# Output of a DFT surrogate for known or invented materials (not simulated directly)

ML-DFT (r2SCAN) run on (130) orthorhombic Hf3LaN surface (space group Cmcm) finished: vacuum work function = 3.32 eV
ML-r2SCAN+rVV10 run on Bi2Se3 monolayer contacted by Pd(111) finished: energy per unit area to separate the interface into unrelaxed slabs = 1.56 J/m^2